## Pd3InAs3 (space group P6_3/mmc, no. 194), one palladium and one arsenic atom with their lattice sites swapped, charge: 0
ML-r²SCAN results
energy to exchange two nearby atoms: 1.43 eV

## Yb3Sc3TiSn5Ru4 (space group Amm2, no. 38), one titanium and one scandium atom with their lattice sites swapped, charge: 0
ML-r²SCAN results
energy to exchange two nearby atoms: 0.01 eV

## Lu2Pb2O7 (space group Fd-3m), Lu and Pb on each other's sites, charge: 0
ML-r²SCAN results
energy to exchange two nearby atoms: 1.74 eV

## KGeBS4 (space group P2_1, no. 4), one potassium and one boron atom with their lattice sites swapped, charge: 0
ML-r²SCAN results
energy to exchange two nearby atoms: 4.15 eV

## Ba2SnTe4 (space group Ama2, no. 40), one tin and one barium atom with their lattice sites swapped, charge: 0
ML-r²SCAN results
energy to exchange two nearby atoms: 1.89 eV

## InHfSbS5 (space group P21/m), In and Hf on each other's sites, charge: 0
ML-r²SCAN results
energy to exchange two nearby atoms: 1.00 eV

## Hf2RuCu6 (space group P6/mmm), Hf and Ru on each other's sites, charge: 0
ML-r²SCAN results
energy to exchange two nearby atoms: 1.26 eV

## Ga2GeO5 (space group Pnnm), Ga and Ge on each other's sites, charge: 0
ML-r²SCAN results
energy to exchange two nearby atoms: 0.51 eV

## Y3LiSb5 (space group P6_3/mcm, no. 193), one yttrium and one lithium atom with their lattice sites swapped, charge: 0
ML-r2SCAN+rVV10 results
energy to exchange two nearby atoms: 1.39 eV

## La4Ga3Si (space group Pmm2, no. 25), one silicon and one lanthanum atom with their lattice sites swapped, charge: 0
ML-r²SCAN results
energy to exchange two nearby atoms: 3.71 eV

## ZrMg3 (space group Fm-3m, no. 225), one zirconium and one magnesium atom with their lattice sites swapped, charge: 0
ML-r²SCAN results
energy to exchange two nearby atoms: 0.93 eV

## HfCo2Ge2 (space group I4/mmm, no. 139), one cobalt and one germanium atom with their lattice sites swapped, charge: 0
ML-r²SCAN results
energy to exchange two nearby atoms: 2.30 eV

## ordered Mg0.5Zn0.5 (space group Pnma, no. 62), one zinc and one magnesium atom with their lattice sites swapped, charge: 0
ML-r²SCAN results
energy to exchange two nearby atoms: 0.76 eV

## ordered Mg0.5Hg0.25Zn0.25Te (space group I-42m, no. 121), one mercury and one magnesium atom with their lattice sites swapped, charge: 0
ML-r2SCAN+rVV10 results
energy to exchange two nearby atoms: -0.01 eV

## Ca2InO2(AsO4) (space group Cmc2_1, no. 36), one indium and one calcium atom with their lattice sites swapped, charge: 0
ML-r²SCAN results
energy to exchange two nearby atoms: 1.14 eV

## CdAs2 (space group P2_1/c, no. 14), one arsenic and one cadmium atom with their lattice sites swapped, charge: 0
ML-r²SCAN results
energy to exchange two nearby atoms: 2.08 eV

## MoSeO (space group P-6m2, no. 187), one oxygen and one selenium atom with their lattice sites swapped, charge: 0
ML-r2SCAN+rVV10 results
energy to exchange two nearby atoms: 0.32 eV

## CdGeP2 (space group I-42d, no. 122), one germanium and one cadmium atom with their lattice sites swapped, charge: 0
ML-r²SCAN results
energy to exchange two nearby atoms: 1.43 eV

## Cr3Zn3C (space group Cmcm, no. 63), one zinc and one chromium atom with their lattice sites swapped, charge: 0
ML-r²SCAN results
energy to exchange two nearby atoms: 1.50 eV

## CeIr2N2 (space group Fddd, no. 70), one nitrogen and one iridium atom with their lattice sites swapped, charge: 0
ML-r²SCAN results
energy to exchange two nearby atoms: 4.49 eV

## Cs2CdV2O6Cl2 (space group Cm, no. 8), one chlorine and one vanadium atom with their lattice sites swapped, charge: 0
ML-r²SCAN results
energy to exchange two nearby atoms: 5.49 eV

## Ag2InBS4 (space group I-4), B and In on each other's sites, charge: 0
ML-r²SCAN results
energy to exchange two nearby atoms: 0.85 eV

## Nb2PtAu (space group Cmmm, no. 65), one niobium and one platinum atom with their lattice sites swapped, charge: 0
ML-r²SCAN results
energy to exchange two nearby atoms: 0.93 eV

## MgTi3O4 (space group Cmmm), Mg and Ti on each other's sites, charge: 0
ML-r²SCAN results
energy to exchange two nearby atoms: -0.06 eV